Estimated by a model fitted to DFT

According to estimated DFT-HSE06, the (Y_Ga + Clᵢ) complex in wurtzite GaN in No. 186 (remark: shallow levels aren't counted) has a charge-state transition level (0/+) referenced to the VBM of 2.3 eV.

At the estimated DFT-HSE06 level, F on O's site next to Fe on Hf's site in HfO2 in Pca21 shows an association energy (positive = bound) for neutral defects of 4.73 eV.

According to estimated DFT-HSE06, Se on As's site next to interstitial N in zinc-blende GaAs in F-43m has an association energy (positive = bound) for Se_As• + Nᵢ× -> (Se_As-Nᵢ)• of 0.13 eV.

At the estimated DFT-HSE06 level, Bᵢ migration in β-Si₃N₄ in No. 176 (q=+3) shows a migration barrier of 0.78 eV.

According to estimated DFT-HSE06, Mg on C's site next to S on C's site in 4H-SiC in P63mc has an association energy (positive = bound) for Mg_C′′ + S_C•• -> (Mg_C-S_C)× of 1.81 eV.

At the ML-predicted DFT-HSE06 level, the (P_Mo + Re_Mo) complex in 2H-MoS₂ (remark: shallow levels aren't counted) shows a charge-state transition level (-/0) referenced to the VBM of 1.41 eV.

At the ML-estimated DFT-HSE06 level, C on O's site next to Y on Al's site in theta-Al2O3 in C2/m (remark: shallow levels aren't counted) shows a charge-state transition level (4+/5+) referenced to the VBM of 0.25 eV.

At the estimated DFT-HSE06 level, interstitial C next to interstitial Li in diamond cubic Si in Fd-3m (remark: shallow levels aren't counted) shows a charge-state transition level (0/+) referenced to the VBM of 0.52 eV.

At the estimated DFT-HSE06 level, the (Li_Al + Sn_Al) complex in wurtzite AlN shows an association energy (positive = bound) for Li_Al′′ + Sn_Al′ -> (Li_Al-Sn_Al)′′′ of -0.57 eV.

According to ML-DFT-HSE06, Geᵢ migration in tetragonal ZrO₂ in No. 137 (q=+4) has a migration barrier of 2.3 eV.

According to surrogate DFT-HSE06, the (As_P + Cl_P) complex in 3C-GaP has an association energy (positive = bound) for As_P× + Cl_P× -> (As_P-Cl_P)× of 0.17 eV.

According to ML-DFT-HSE06, Teᵢ migration in zircon-type HfSiO₄ in No. 141 (q=0) has a migration barrier of 0.43 eV.

According to surrogate DFT-r2SCAN, Seᵢ migration in diamond-cubic C in No. 227 (q=0) has a migration barrier of 5.2 eV.

At the estimated DFT-HSE06 level, the (V_Ga + Beᵢ) complex in beta-Ga₂O₃ in No. 12 shows an association energy (positive = bound) for neutral defects of 8.58 eV.

According to ML-estimated DFT-HSE06, Ge on Si's site next to N on O's site in Si2N2O in Cmc21 has an association energy (positive = bound) for Ge_Si× + N_O• + h⁺ -> (Ge_Si-N_O)•• of 0.19 eV.

According to ML-predicted DFT-HSE06, the (I_O + Nᵢ) complex in α-SnO in No. 129 (remark: shallow levels aren't counted) has a charge-state transition level (0/2+) referenced to the VBM of 0.05 eV.

At the estimated DFT-HSE06 level, S on O's site next to interstitial N in alpha-quartz GeO2 in P3121 shows an association energy (positive = bound) for neutral defects of 0.85 eV.

According to surrogate DFT-HSE06, the (O_F + S_F) complex in CaF₂ in No. 225 has an association energy (positive = bound) for O_F× + S_F••• -> (O_F-S_F)••• of 2.22 eV.

At the ML-DFT-HSE06 level, the (Cl_N + Na_B) complex in hexagonal BN shows an association energy (positive = bound) for Cl_N• + Na_B′′ -> (Cl_N-Na_B)′ of 3.88 eV.

According to surrogate DFT-HSE06, the (Hᵢ + Nᵢ) complex in bixbyite In₂O₃ (remark: shallow levels aren't counted) has a charge-state transition level (3+/4+) referenced to the VBM of 0.09 eV.

According to surrogate DFT-HSE06, the (Cuᵢ + Hᵢ) complex in ordered Hf₀.₅Zr₀.₅O₂ in No. 7 (atomically ordered alloy) (remark: shallow levels aren't counted) has a charge-state transition level (2+/3+) referenced to the VBM of 2.09 eV.

According to ML-DFT-HSE06, the (Ti_W + Hᵢ) complex in 2H-WS₂ has an association energy (positive = bound) for Ti_W′′ + Hᵢ• -> (Ti_W-Hᵢ)′ of 1.44 eV.

At the surrogate DFT-HSE06 level, the (Zn_La + Feᵢ) complex in A-La₂O₃ shows an association energy (positive = bound) for Zn_La′ + Feᵢ•• -> (Zn_La-Feᵢ)• of 1.24 eV.

According to ML-estimated DFT-HSE06, the (S_O + Beᵢ) complex in anatase TiO₂ in No. 141 has an association energy (positive = bound) for S_O•• + Beᵢ•• -> (S_O-Beᵢ)•••• of -0.31 eV.